Predictions of a model fitted to DFT for possibly hypothetical materials (not first-principles results):

tetragonal SmZrNi4P4Pd4 (P42/mnm) was studied in ML-r2SCAN, where its luminous transmittance of a 10 nm thick film equals 28.5 %.
tetragonal Y12AuZn3 (P4/mmm) was studied in ML-r2SCAN, where its luminous transmittance of a 10 nm thick film equals 32.1 %.
tetragonal Sr2FePd3As4 (P-4m2) was studied in ML-r2SCAN, where its luminous transmittance of a 10 nm thick film equals 43.5 %.
orthorhombic Ir3AuB (Amm2) was studied in ML-r2SCAN, where its luminous transmittance of a 10 nm thick film equals 20.7 %.
Within ML-r2SCAN, monoclinic NbIn3Ga2Bi6Pd24 (Pm) is found to have a luminous transmittance of a 10 nm thick film of 20.2 %.
Within ML-r2SCAN+rVV10, tetragonal Ni5SiO2 (I4/mmm) is found to have a luminous transmittance of a 10 nm thick film of 24.9 %.
trigonal Al2Ga4Co5Pt6Rh2 (P-3m1) was studied in ML-r2SCAN, where its luminous transmittance of a 10 nm thick film equals 24.5 %.
Sc3SbP2 (P-3m1) was studied in ML-r2SCAN, where its luminous transmittance of a 10 nm thick film equals 32.1 %.